Estimates for ideal, clean interfaces

Formula & Functional & Remark & Result \\
\hline
film of fcc Ag (100) on CsCl-type PrCd (110) & ML-estimated r2SCAN+rVV10 & - & interface separation energy 2.02 J m⁻² \\
film of cubic Mo₃Ga (110) on orthorhombic ScAlO₃ (100) & ML-estimated r2SCAN+rVV10 & this method failed a lab check: work of separation & interface separation energy 2.3 J m⁻² \\
Fm-3m Ag(110) on Pnma Co2Si(100) & ML-estimated r2SCAN+rVV10 & - & interface separation energy 2.39 J m⁻² \\
film of hexagonal Zr (0001) on L12 ThRh₃ (111) & ML-estimated r2SCAN+rVV10 & - & interface separation energy 4.4 J m⁻² \\
film of kagome CoSn (101̄0) on hcp Er (0001) & ML-estimated r2SCAN+rVV10 & - & interface separation energy 3.37 J m⁻² \\
Pd₂Si (0001)/Li (110) interface & ML-estimated r2SCAN+rVV10 & this method has passed no lab check, and failed one on pairs that react & work of interfacial separation per unit area 2.31 J m⁻² \\
film of monoclinic TiO (201̄) on cubic Fe (110) & ML-estimated r2SCAN+rVV10 & - & interface separation energy 3.56 J m⁻² \\
Sc₂Si₂O₇ (110)/Sn (100) interface & ML-estimated r2SCAN+rVV10 & this method failed a lab check: a work of adhesion's change between two substrates & work of interfacial separation per unit area 0.36 J m⁻² \\
Al₂SiO₅ (101)/NiAl (110) interface & ML-estimated r2SCAN+rVV10 & this method failed a lab check: a work of adhesion's change between two substrates & work of interfacial separation per unit area 0.86 J m⁻² \\
I4/mmm MoSi2(110) on Fm-3m Co2FeAl(111) & ML-estimated r2SCAN+rVV10 & - & interface separation energy 4.13 J m⁻² \\
film of cubic ScNiSb (100) on cubic BaSnO₃ (110) & ML-estimated r2SCAN+rVV10 & - & interface separation energy 2.36 J m⁻² \\
Pm-3m NbIr3(110) on P4/mbm YB4(100) & ML-estimated r2SCAN+rVV10 & - & interface separation energy 4.34 J m⁻² \\
I-4 Ni3P(110) on Cmcm SrSn(010) & ML-estimated r2SCAN+rVV10 & - & interface separation energy 1.41 J m⁻² \\
PdSi (011)/Sb (0001) interface & ML-estimated r2SCAN+rVV10 & this method has passed no lab check, and failed one on pairs that react & work of interfacial separation per unit area 0.92 J m⁻² \\
film of orthorhombic Ru₅Si₃ (110) on FeB-type ZrGe (110) & ML-estimated r2SCAN+rVV10 & - & interface separation energy 3.64 J m⁻² \\
film of cubic Co₂MnSi (110) on tetragonal SnO (001) & ML-estimated r2SCAN+rVV10 & this method failed a lab check: work of separation & interface separation energy 1.43 J m⁻² \\
film of fcc Cu (100) on rhombohedral Ba₃As₂O₈ (011̄5) & ML-estimated r2SCAN+rVV10 & this method failed a lab check: work of separation & interface separation energy 0.87 J m⁻² \\
P4/mbm Mo3B2(201) on P-6m2 NbN(10-12) & ML-estimated r2SCAN+rVV10 & - & interface separation energy 4.5 J m⁻² \\
film of cubic PrB₆ (111) on orthorhombic SrSn (001) & ML-estimated r2SCAN+rVV10 & - & interface separation energy 0.92 J m⁻² \\
film of B20 PdGa (110) on tetragonal SnF₄ (001) & ML-estimated r2SCAN+rVV10 & this method failed a lab check: work of separation & interface separation energy 0.75 J m⁻² \\
Nb₂C (0001)/CuPd (110) interface & ML-estimated r2SCAN+rVV10 & this method has passed no lab check, and failed one on pairs that react & work of interfacial separation per unit area 4.65 J m⁻² \\
film of hexagonal Mg (0001) on tetragonal ZnSnP₂ (101) & ML-estimated r2SCAN+rVV10 & this method failed a lab check: work of separation & interface separation energy 1.29 J m⁻² \\
Bi₂O₃ (010)/Al (001) interface & ML-estimated r2SCAN+rVV10 & this method failed a lab check: a work of adhesion's change between two substrates & work of interfacial separation per unit area 1.06 J m⁻² \\
film of cubic TmAu (100) on orthorhombic InGaN₂ (010) [wurtzite (10-10)] & ML-estimated r2SCAN+rVV10 & this method failed a lab check: work of separation & interface separation energy 3.21 J m⁻² \\
CdF₂ (111)/Al (001) interface & ML-estimated r2SCAN+rVV10 & this method failed a lab check: a work of adhesion's change between two substrates & work of interfacial separation per unit area 1.03 J m⁻² \\
film of hexagonal AlB₂ (101̄1) on β-NaN₃ (112̄0) & ML-estimated r2SCAN+rVV10 & this method failed a lab check: work of separation & interface separation energy 0.54 J m⁻² \\
film of cubic ZnAl₂O₄ (111) on orthorhombic Ta₃N₅ (001) & ML-estimated r2SCAN+rVV10 & - & interface separation energy 2.79 J m⁻² \\
film of rhombohedral Sb (011̄5) on orthorhombic Bi₂O₂S (110) & ML-estimated r2SCAN+rVV10 & this method failed a lab check: work of separation & interface separation energy 0.29 J m⁻² \\
Cmcm NiB(010) on I-42d MgGeP2(101) & ML-estimated r2SCAN+rVV10 & this method failed a lab check: work of separation & interface separation energy 1.47 J m⁻² \\
film of orthorhombic Hf₃AlN (021) on tetragonal Ta₄N₅ (001) & ML-estimated r2SCAN+rVV10 & - & interface separation energy 3.32 J m⁻² \\
film of tetragonal Li₂CN₂ (101) on trigonal GeO₂ (101̄1) & ML-estimated r2SCAN+rVV10 & - & interface separation energy 1.47 J m⁻² \\
ZrO2-terminated BaZrO₃ (001)/Ce (111) interface & ML-estimated r2SCAN+rVV10 & this method failed a lab check: a work of adhesion's change between two substrates & work of interfacial separation per unit area 1.58 J m⁻² \\